* amorphous Ga20S80: ML-r2SCAN with HSE06's shift (remark: a learned potential made the glass; this method failed a lab check) estimated Tauc gap 2.0 eV
* non-crystalline indium-antimony-selenium (7 at.% In, 32 at.% Sb and 61 at.% Se): ML-r2SCAN with HSE06's shift (remark: a learned potential made the glass; this method failed a lab check) estimated Tauc gap 1.4 eV
* amorphous As35Ag9Sb4Se52: ML-r2SCAN with HSE06's shift (remark: a learned potential made the glass; this method failed a lab check) estimated Tauc gap 1.2 eV
* non-crystalline Ge-B-O (cation ratio Ge:B = 74:26): ML-r2SCAN with HSE06's shift (remark: a learned potential made the glass; this method failed a lab check) estimated Tauc gap 5.4 eV
* non-crystalline indium-tellurium-sulfur (48 at.% In, 19 at.% Te and 33 at.% S): ML-r2SCAN with HSE06's shift (remark: a learned potential made the glass; this method failed a lab check) estimated Tauc gap 0.8 eV
* non-crystalline antimony-tellurium-selenium-sulfur (19 at.% Sb, 40 at.% Te, 19 at.% Se and 22 at.% S): ML-r2SCAN with HSE06's shift (remark: a learned potential made the glass; this method failed a lab check) estimated Tauc gap 0.8 eV
* amorphous P71Ge6S23: ML-r2SCAN with HSE06's shift (remark: a learned potential made the glass; this method failed a lab check) estimated Tauc gap 1.6 eV
* amorphous Ge24Te55Sn21: ML-r2SCAN with HSE06's shift (remark: a learned potential made the glass; this method failed a lab check) estimated Tauc gap 0.3 eV
* non-crystalline Y-doped HfO₂ (17 cation % Y): ML-r2SCAN with HSE06's shift (remark: a learned potential made the glass; this method failed a lab check) estimated Tauc gap 5.5 eV
* amorphous Zn65La30Fe5 oxide: ML-r2SCAN with HSE06's shift (remark: a learned potential made the glass; this method failed a lab check) estimated Tauc gap 3.3 eV
* non-crystalline Si₂₃.₈B₉.₁Al₆.₇O₃₈N₂₂.₃: ML-r2SCAN with HSE06's shift (remark: a learned potential made the glass; this method failed a lab check) estimated Tauc gap 5.4 eV
* non-crystalline silver-germanium-antimony (37 at.% Ag, 46 at.% Ge and 17 at.% Sb): ML-r2SCAN with HSE06's shift (remark: a learned potential made the glass; this method failed a lab check) estimated Tauc gap 0.4 eV
* amorphous As16Sn3Se81: ML-r2SCAN with HSE06's shift (remark: a learned potential made the glass; this method failed a lab check) estimated Tauc gap 1.5 eV
* non-crystalline Sc/Y-doped HfO₂ (12 cation % Sc and 5 cation % Y): ML-r2SCAN with HSE06's shift (remark: a learned potential made the glass; this method failed a lab check) estimated Tauc gap 5.5 eV
* amorphous Ti84Ni16 oxide: ML-r2SCAN with HSE06's shift (remark: a learned potential made the glass; this method failed a lab check) estimated Tauc gap 3.9 eV
* amorphous Ca51Si49 oxide: ML-r2SCAN with HSE06's shift (remark: a learned potential made the glass; this method failed a lab check) estimated Tauc gap 6.2 eV
* non-crystalline aluminum-arsenic-tellurium-selenium (14 at.% Al, 28 at.% As, 38 at.% Te and 20 at.% Se): ML-r2SCAN with HSE06's shift (remark: a learned potential made the glass; this method failed a lab check) estimated Tauc gap 0.9 eV
* non-crystalline In-Sn-Ge-Si-O (cation ratio In:Sn:Ge:Si = 46:34:15:5): ML-r2SCAN with HSE06's shift (remark: a learned potential made the glass; this method failed a lab check) estimated Tauc gap 2.4 eV
* amorphous Nb69Bi31 oxide: ML-r2SCAN with HSE06's shift (remark: a learned potential made the glass; this method failed a lab check) estimated Tauc gap 3.9 eV
* amorphous Si71Ni29 oxynitride with 29% N: ML-r2SCAN with HSE06's shift (remark: a learned potential made the glass; this method failed a lab check) estimated Tauc gap 4.3 eV
* amorphous silver-gallium (97 at.% Ag and 3 at.% Ga): ML-r2SCAN with HSE06's shift (remark: a learned potential made the glass; this method failed a lab check) estimated Tauc gap 2.1 eV
* amorphous As54Sb5Sn6Te35: ML-r2SCAN with HSE06's shift (remark: a learned potential made the glass; this method failed a lab check) estimated Tauc gap 0.5 eV
* non-crystalline Hf₂₄.₄La₁₂O₅₇.₂N₆.₄: ML-r2SCAN with HSE06's shift (remark: a learned potential made the glass; this method failed a lab check) estimated Tauc gap 4.2 eV
* amorphous As43Sb24Se19Te14: ML-r2SCAN with HSE06's shift (remark: a learned potential made the glass; this method failed a lab check) estimated Tauc gap 0.7 eV